Estimated by a model fitted to DFT

Crystal  Method  Remark  Ideal work of separation (W_sep) [J m-2]
tetragonal MoO2 (100) grown on tetragonal SnO2 (101)  estimated r²SCAN+rVV10  this method failed a lab check: work of separation  1.48
hexagonal V2AlC (0001) grown on cubic PdAs2 (111)  estimated r²SCAN+rVV10  -  3.75
Pm-3m BaNbO3(100) on P63/mmc Be(10-10)  estimated r²SCAN+rVV10  -  2.11
trigonal PtSe2 (0001) grown on W (111) [Pm-3n]  estimated r²SCAN+rVV10  -  2.6